Estimated by a model fitted to DFT

compound  case  method  binding energy of the complex (positive means attraction) for neutral pair from neutral constituents [eV]
monoclinic Ga<sub>2</sub>O<sub>3</sub>  S<sub>O</sub>–Sc<sub>Ga</sub> complex  ML-estimated HSE06 hybrid DFT  -0.31